Estimated by a model fitted to DFT

At the ML-estimated HSE06 level, Sn at a site normally held by Ga immediately neighbouring one La atom in place of a host Ga atom in β-Ga2O3 shows a stabilization energy of the pair in La_Ga(0) + Sn_Ga(+1) → La_Ga–Sn_Ga(+1) of -0.02 eV.
At the surrogate HSE06 level, La on Hf's site next to a vacancy of Hf in monoclinic HfO2 shows an association energy for La_Hf(-1) + v_Hf(0) → La_Hf–v_Hf(-1) of 0.97 eV.
At the surrogate HSE06 level, nitrogen at a silicon site beside silver on the silicon site in diamond cubic Si shows a binding energy evaluated at the conduction band's bottom of 1.75 eV.
At the surrogate HSE06 level, Mg on Zr's site next to a vacancy of Zr in baddeleyite (ZrO2) shows a binding energy (positive if they attract) (between neutral defects) of 1.14 eV.
At the surrogate HSE06 level, a complex of a Fe_Ga substitution and an extra, interstitial Cr atom in alpha-GaN shows a binding energy at E_F = the valence band's top of 0.34 eV.
According to estimated HSE06, the Al_C-Bi_C complex in 4H-SiC (P63mc) has a binding energy (positive if they attract) (Al_C(-1) + Bi_C(+1) → Al_C–Bi_C(0)) of 0.66 eV.
At the ML-estimated HSE06 level, the H_i-K_i complex in α-quartz SiO2 shows a pair binding energy (H_i(-1) + K_i(+1) → H_i–K_i(0)) of 1.84 eV.
At the ML-predicted HSE06 level, a chlorine atom at an interstitial site beside calcium on the germanium site in alpha-quartz GeO2 (P3121) shows a binding energy at E_F = the host's own trapped hole's level of 0.46 eV.
According to ML-HSE06, a Sc atom occupying a C site paired with interstitial N in diamond has a binding energy (positive if they attract) (Sc_C(-1) + N_i(-1) → Sc_C–N_i(-2)) of 0.24 eV.
According to estimated HSE06, the nearest-neighbour pair of Ta at a site normally held by Zr and the Sr-on-Hf substitution in Hf0.5Zr0.5O2 in hafnia's polar orthorhombic form, with Hf and Zr in alternate (001) planes has a binding energy of the neutral pair of 3.66 eV.
At the ML-HSE06 level, Si in place of one Zn atom next to an Y atom occupying a Ga site in InGaZnO4 (P2/m) (an ordered alloy) shows a neutral binding energy of 0.16 eV.
According to surrogate HSE06, a complex of an extra, interstitial Cl atom and interstitial O in cubic Y2O3 has a stabilization energy of the pair in Cl_i(0) + O_i(-2) → Cl_i–O_i(-2) of 0.33 eV.